Q: What does ML-DFT (r2SCAN) give for the zirconium molybdenum boride ZrMo3B4 (space group Pmm2)?
A: The formation energy is -0.62 eV per atom.

Q: What does ML-DFT (r2SCAN) give for a (100)-oriented Dy4As3O surface (space group I4/mmm)?
A: The surface energy is 0.76 J/m².

Task: estimate the ML-hybrid DFT (HSE06) result for the (101) face of lanthanum niobium oxide LaNbO4 (space group I4_1/a) (from the bulk band edges).
Answer: ionization potential 6.38 eV

Task: estimate the ML-HSE06+SOC result for In0.1875Ga0.8125As0.1875P0.8125/AlAs0.875P0.125 on GaAs0.9375Sb0.0625(001) (remark: this method failed a lab check).
Answer: electron barrier from the first layer into the second -0.14 eV